Machine-learning estimates, not calculations

[estimated DFT-HSE06] aluminum nitride (AlN), Ga(N)–Y(Al): binding energy (positive if they attract) (Fermi level at mid-gap) = 0.32 eV
[surrogate DFT-HSE06] monoclinic zirconium oxide, Sb(Zr)–W(Zr): binding energy (positive if they attract) (Sb_Zr(-1) + W_Zr(+1) → Sb_Zr–W_Zr(0)) = 0.39 eV
[estimated DFT-HSE06] HZO (HfZrO4) in Pc, No. 7, Ag(Zr)–Ga(Hf), chemically ordered alloy (remark: shallow levels aren't counted): transition level above valence band (-3/-4) = 2.08 eV
[surrogate DFT-HSE06] o-hafnium dioxide in Pca21, No. 29, P(Hf)–Sc(Hf): binding energy (positive if they attract) (P_Hf(+1) + Sc_Hf(+1) → P_Hf–Sc_Hf(+2)) = 0.5 eV
[ML-DFT-HSE06] SnO2 in P42/mnm, Ti migration by the interstitial mechanism, rutile, charge +2: migration barrier = 1.21 eV
[ML-DFT-r2SCAN] Si in Fd-3m, Ta migration by the vacancy mechanism, diamond-cubic, on Si's site, paired with a vacancy of Si, charge 0: migration barrier = 2.26 eV
[estimated DFT-HSE06] alpha-aluminium oxide, Fe(Al)–N(O) (remark: shallow levels aren't counted): transition level above valence band (+2/+1) = 1.15 eV
[estimated DFT-HSE06] 2H-WSe2 in P63/mmc, Fe on W's site next to Lu on W's site: binding energy (positive if they attract) (Fe_W(0) + Lu_W(+1) → Fe_W–Lu_W(+1)) = 0.46 eV
[surrogate DFT-HSE06] gallium(III) nitride (GaN), Si(Ga)–V(Ga): binding energy (positive if they attract) (between neutral defects) = 2.66 eV
[estimated DFT-HSE06] magnesia (MgO), Sn(Mg)–H(i): binding energy (positive if they attract) (between neutral defects) = 1.83 eV
[estimated DFT-HSE06] ordered zinc-blende SiGe in F-43m, No. 216, interstitial manganese diffusion, -1 charge state: migration barrier = 0.76 eV
[ML-predicted DFT-HSE06] aluminum arsenide (AlAs), interstitial tungsten diffusion, +3 charge state: migration barrier = 1.82 eV